Approximate values: calculated results with some random noise added.

What does approximate PBE0 give for the E_b ((Ca_Hf-Si_Hf)[0] formed from Ca_Hf[0] + Si_Hf[0], energy cost of separating the pair) of the Si_Hf–Ca_Hf center in monoclinic hafnium(IV) oxide (remark: the host may rearrange around Ca_Hf–Si_Hf(0); the host may rearrange around Ca_Hf(0))? 1.5 eV.
We consider the H_i–F_O center in cubic diindium trioxide, for which the approximate hybrid DFT (HSE06) E_b ((F_O-H_i)[+2] formed from F_O[+1] + H_i[+1], energy cost of separating the pair) is about -0.32 eV.
With exchange and correlation described by approximate hybrid DFT (HSE06), the E_b ((V_Be-V_O)[+2] formed from V_Be[0] + V_O[+2], energy cost of separating the pair) for the V_O–V_Be center in bromellite (beryllium monoxide) is about 1.94 eV.
Using approximate hybrid DFT (HSE06), we find that the E_b ((Be_Ga-V_Ga)[-4] formed from Be_Ga[-1] + V_Ga[-3], energy cost of separating the pair) for Be on Ga's site next to a vacancy of Ga in zinc-blende GaAs (F-43m) (remark: Be_Ga–v_Ga can rearrange into a lower defect; v_Ga can rearrange into a lower defect) is -0.4 eV.
For reference, the approximate hybrid DFT (HSE06) E_b ((Hf_Zr-O_i)[0] formed from Hf_Zr[0] + O_i[0], energy cost of separating the pair) for the O_i–Hf_Zr center in baddeleyite (zirconium(IV) oxide) is 0.05 eV.
Approximate hybrid DFT (HSE06) | the O_i–H_i center in diamond cubic elemental silicon (#227) | E_b ((H_i-O_i)[+1] formed from H_i[+1] + O_i[0], energy cost of separating the pair) | about 0.23 eV
The predicted E_b ((N_O-Zr_Sc)[0] formed from N_O[-1] + Zr_Sc[+1], energy cost of separating the pair) for the Zr_Sc–N_O center in bixbyite scandium sesquioxide, using approximate DFT (r2SCAN), is about 0.31 eV.
System: the Si_C–S_C center in diamond (carbon); functional: approximate hybrid DFT (HSE06); E_b (Fermi level in the middle of the gap, energy cost of separating the pair): about -0.47 eV.
